Machine-learning estimates, not calculations

[surrogate hybrid DFT (HSE06)] diamond cubic Si (space group Fd-3m), Au on Si's site next to interstitial Ni: binding energy (positive if they attract) (Fermi level at the conduction band's bottom) = 0.71 eV
[ML-predicted hybrid DFT (HSE06)] α-Al₂O₃ (space group R3̄c), As at the Al position next to Zr at the Al position (AsAl–ZrAl): binding energy (positive if they attract) (between neutral defects) = 1.27 eV
[ML-predicted hybrid DFT (HSE06)] cubic diamond (C), substitutional Al next to substitutional Cd (AlC–CdC): binding energy (positive if they attract) (Al_C(-1) + Cd_C(-1) → Al_C–Cd_C(-2)) = 0.27 eV
[estimated hybrid DFT (HSE06)] GaSb-I, Cd at the Ga position next to a Ga-site vacancy (CdGa–VGa): binding energy (positive if they attract) (Cd_Ga(-1) + v_Ga(-1) + h⁺ → Cd_Ga–v_Ga(-1)) = 0.27 eV